Estimates, from a fitted model

Short answer: ML-estimated bandgap of CaMg2S2 is 1.76 eV.